Surrogate-model predictions for known or invented materials:

Crystal, Theory, Remark, low-frequency dielectric constant
a-Al19.6Ti14.5K5.1O60.9, ML-r2SCAN meta-GGA, a learned potential made the glass, 13
amorphous Cu73In18B9 oxynitride with 48% N, ML-r2SCAN meta-GGA, a learned potential made the glass, 16
a-WSiSeS (atomic ratio W:Si:Se:S = 12:18:41:29), ML-r2SCAN meta-GGA, a learned potential made the glass, 6.9
a-In19.2Ga15.7Sn4.3O60.9, ML-r2SCAN meta-GGA, a learned potential made the glass, 14
a-GaSbSe (atomic ratio Ga:Sb:Se = 38:3:59), ML-r2SCAN meta-GGA, a learned potential made the glass, 12
a-Sn29.5In2.7Ta1.3O66.4, ML-r2SCAN meta-GGA, a learned potential made the glass, 15
a-La18.1Zr12.4P5O64.5, ML-r2SCAN meta-GGA, a learned potential made the glass, 21
a-Sn22.5Ga4.8Si3.4Hf3.4O65.9, ML-r2SCAN meta-GGA, a learned potential made the glass, 14
a-B26.8Al12.8Y1.6O52.9N5.9, ML-r2SCAN meta-GGA, a learned potential made the glass, 5.7
amorphous Si52Zr28Ba20 oxynitride with 66% N, ML-r2SCAN meta-GGA, a learned potential made the glass, 15
a-Si27B6.7Al3.6Ba2.4O37.4N22.9, ML-r2SCAN meta-GGA, a learned potential made the glass, 6.3
amorphous Hf69Al17Ta14 oxide, ML-r2SCAN meta-GGA, a learned potential made the glass, 18
a-Ta16.3Hf7.8B4.7Si2.5O68.6, ML-r2SCAN meta-GGA, a learned potential made the glass, 14
a-Si28.9B8.2Al6O11.9N44.9, ML-r2SCAN meta-GGA, a learned potential made the glass, 8
amorphous Zn49H28Mg12In11 oxide, ML-r2SCAN meta-GGA, a learned potential made the glass, 11
a-Sr28.2Hf14.5O57.3, ML-r2SCAN meta-GGA, a learned potential made the glass, 14
a-B27.3Ge10.6O62.1, ML-r2SCAN meta-GGA, a learned potential made the glass, 4.1
a-MgTeSe (atomic ratio Mg:Te:Se = 16:64:20), ML-r2SCAN meta-GGA, a learned potential made the glass, 27
a-GeAsSe (atomic ratio Ge:As:Se = 35:25:40), ML-r2SCAN meta-GGA, a learned potential made the glass, 15
a-Na21.6Zr11.9Hf10.6O55.8, ML-r2SCAN meta-GGA, a learned potential made the glass, 15
"a-Al2O3–ZrO2–CaO–B2O3 (64.4 mol% Al2O3, 18.6 mol% ZrO2, 11.9 mol% CaO, 5.1 mol% B2O3)", ML-r2SCAN meta-GGA, a learned potential made the glass, 10
"a-AlNH (atomic ratio Al:N:H = 26:16:58, mass density 1.297 g cm⁻³)", ML-r2SCAN meta-GGA, a learned potential made the glass, 5.2
a-Bi26.4Nb9.7O63.9, ML-r2SCAN meta-GGA, a learned potential made the glass, 29
a-Y34.8Hf4.3O60.9, ML-r2SCAN meta-GGA, a learned potential made the glass, 19